Surrogate-model predictions

* monoclinic ZrO2 (P21/c, #14), Re substitutional on Zr neighboring a Re substitutional on Zr (ReZr–ReZr): ML-estimated hybrid DFT (HSE06) E_bind for Re_{Zr}^+ + Re_{Zr}^2+ ⇌ (Re_{Zr}–Re_{Zr})^3+ (> 0 is attractive) -0.04 eV